README: all listed values are machine-learned estimates of what the stated method would give and should not be cited as calculations or measurements. Some random noise has been added.

Method: ML-predicted r2SCAN; property: segregation energy (final minus initial energy as the dopant leaves the semiconductor interior for the best interface site); structure: the RuO$_2$ (rutile type)/Si (110) heterointerface hosting W at an interstitial site (remark: an idealized interface); value: -1.1 eV.
This section concerns an extra Mn atom between lattice sites located at the Ge (001)/YCu$_2$ boundary (remark: an idealized interface), whose interface segregation energy (referenced to the dopant inside the semiconductor, negative if the best interface site attracts it) in ML-predicted r2SCAN is about -3.2 eV.
For the Ga-on-Si substitution sitting between the Mo$_3$P film and the Si (111) surface (remark: an idealized interface), we find the ML-predicted r2SCAN segregation energy (energy change on moving the dopant from inside the semiconductor to its most stable interface site) to be about -0.8 eV.
Entry for one Ag atom in an interstitial position at the junction of VGe$_2$ (CrSi2 type) and Si (111) (remark: an idealized interface): ML-predicted r2SCAN segregation energy = -2.0 eV.
The ML-predicted r2SCAN number for the interfacial segregation energy (energy at the preferred interface site, taking the semiconductor interior as zero) of a substitutional P atom at the interface between TaRh$_3$ and Si (001) (remark: an idealized interface) is -0.7 eV.
The ML-predicted r2SCAN value of the interfacial segregation energy (energy at the preferred interface site, taking the semiconductor interior as zero) for a substitutional Mg atom sitting between the a-Al$_{0.6}$Ti$_{0.4}$O$_{1.7}$ film and the Si (001) surface (remark: an idealized interface; a learned potential made the glass) is -1.37 eV.
We consider the ZrSi$_2$/Ge (111) interface with C substituting for Ge (remark: an idealized interface), for which the ML-predicted r2SCAN interface segregation energy is -1.0 eV.
The interfacial dopant segregation energy for an interface between ScGe and Ge (001) containing one Ag atom in an interstitial position (remark: an idealized interface), according to ML-predicted r2SCAN, is -0.78 eV.
ML-predicted r2SCAN predicts the bulk-to-interface transfer energy (dopant energy at the best interface site minus that in the semiconductor) for a substitutional B atom at the interface of WNi$_4$ on Si (110) (remark: an idealized interface) to be -0.7 eV.
The ML-predicted r2SCAN interface segregation energy (referenced to the dopant inside the semiconductor, negative if the best interface site attracts it) for a single Fe interstitial at the buried interface of a-Al$_2$Hf$_2$O$_7$-covered Si (001) (remark: an idealized interface; a learned potential made the glass) is -0.52 eV.
Using ML-predicted r2SCAN, we find that the minimum segregation energy (interface minus semiconductor interior, at the most favourable site) for Sb on the Si sublattice placed at the Gd$_3$Si$_5$ (AlB2 type with ordered vacancies)-on-SiGe (110) interface (remark: an idealized interface) is about -1.58 eV.
Within the ML-predicted r2SCAN approximation, the segregation energy (energy change on moving the dopant from inside the semiconductor to its most stable interface site) for Zn at a site normally held by Si at the interface that Si (110) forms with VSi$_2$ (remark: an idealized interface) takes the value -1.1 eV.
